Within ML-r2SCAN meta-GGA, Nb(TeO4)2Cl in C2, No. 5 is found to have a r2SCAN gap without the coupling of 2.61 eV.